Machine-learning estimates for known or invented materials (not first-principles results).

Rh3Ru6ZrY2 (P4/mmm); ML-r²SCAN; product of electrical resistivity ρ and carrier mean free path λ: 9.4 ×10⁻¹⁶ Ω m²
Lu2CoIrB2N2 (P-4m2); ML-r²SCAN; product of electrical resistivity ρ and carrier mean free path λ: 24.5 ×10⁻¹⁶ Ω m²
Cr4Nb2C3 (P4/mmm); ML-r²SCAN; product of electrical resistivity ρ and carrier mean free path λ: 24.9 ×10⁻¹⁶ Ω m²
Al2Nb4N (Fd-3m); ML-r²SCAN; product of electrical resistivity ρ and carrier mean free path λ: 28.5 ×10⁻¹⁶ Ω m²
Au4Mo3NiSr3 (Immm); ML-r²SCAN; product of electrical resistivity ρ and carrier mean free path λ: 23.2 ×10⁻¹⁶ Ω m²
In3Ir4Ti (P4/mmm); ML-r²SCAN; product of electrical resistivity ρ and carrier mean free path λ: 16.6 ×10⁻¹⁶ Ω m²
MgPd6Bi (P4/mmm); ML-r²SCAN; product of electrical resistivity ρ and carrier mean free path λ: 16.4 ×10⁻¹⁶ Ω m²
VMn3C3 (Cmcm); ML-r²SCAN; product of electrical resistivity ρ and carrier mean free path λ: 19.3 ×10⁻¹⁶ Ω m²
MoSe9Si2 (P4/mmm); ML-r²SCAN; product of electrical resistivity ρ and carrier mean free path λ: 77 ×10⁻¹⁶ Ω m²
Al2TiSc5Sb2 (I4/mcm); ML-r²SCAN; product of electrical resistivity ρ and carrier mean free path λ: 43.5 ×10⁻¹⁶ Ω m²
Ti2Rh3Mn (Cmmm); ML-r²SCAN; product of electrical resistivity ρ and carrier mean free path λ: 15.4 ×10⁻¹⁶ Ω m²
Co6GaY5 (R-3); ML-r²SCAN; product of electrical resistivity ρ and carrier mean free path λ: 38.5 ×10⁻¹⁶ Ω m²
ScY3As2 (Pnma); ML-r²SCAN; product of electrical resistivity ρ and carrier mean free path λ: 44.1 ×10⁻¹⁶ Ω m²
Pd2Ca2Sr (P4/mbm); ML-r²SCAN; product of electrical resistivity ρ and carrier mean free path λ: 44.7 ×10⁻¹⁶ Ω m²
ordered Mg2Al1.5In2.5Fe2Pt (P2/m); ML-r²SCAN; product of electrical resistivity ρ and carrier mean free path λ: 29.0 ×10⁻¹⁶ Ω m²
K6Ag5Zr (Cmmm); ML-r²SCAN; product of electrical resistivity ρ and carrier mean free path λ: 45.1 ×10⁻¹⁶ Ω m²